To the reader: each result here is what a machine-learned model estimates the named functional would give, not a calculation or measurement. Some random noise has been added.

For reference, the surrogate r2SCAN interfacial segregation energy for interstitial Pd in the interfacial region of CrGe (FeSi type)/Si(111) (remark: an idealized interface) is about -1.60 eV.
According to surrogate r2SCAN, the segregation energy per dopant atom for the C-on-Si substitution at the interface that Si(110) forms with HfGa3 (remark: an idealized interface) equals about -0.9 eV.
Q: What is the surrogate r2SCAN interface segregation energy (lowest-energy interface site minus semiconductor bulk site) for an interstitial Zn atom at the buried interface of ZrVSi (relaxed from COD 9008332)-covered Si(001) (remark: an idealized interface)? A: about -0.69 eV.
At the surrogate r2SCAN level, the segregation energy (energy change on moving the dopant from inside the semiconductor to its most stable interface site) for one S atom in place of a host Ge atom sitting between the PtAl2 film and the Ge(001) surface (remark: an idealized interface) is about -1.63 eV.
